Estimates for ideal, clean interfaces

Cmcm ZrSi2(010) on R-3c Ga2O3(0001) by estimated r2SCAN+rVV10 (remark: this method failed a lab check: work of separation) -> work of separation (WoS) 2.11 J/m²
Pnma BaI2(100) on R-3m KLaO2(10-14) by estimated r2SCAN+rVV10 -> work of separation (WoS) 0.31 J/m²